Estimates, from a fitted model

# ML-estimated Debye temperature θ_D [kelvins]; ML-estimated highest Γ-point phonon frequency [cm⁻¹]; ML-estimated atomic volume [Å³]; ML-estimated formation enthalpy [eV atom⁻¹]
CeGa2Ir3, 310 278 17.05 -0.70
HfZnNi2Sb2, 298 232 18.18 -0.57
CaNiSi3 [I4mm], 490 384 16.38 -0.47
SeSn2, 189 160 27.3 -0.29
K2C6O9ClH7S, 275 2944 12.00 -0.9
Ca3CoAgRh6O14, 384 651 11.30 -1.6
Sr3.3Ca0.7MgSi2N6 [Fddd], 445 921 14.95 -1.2
LuAl2In2, 226 278 21.6 -0.32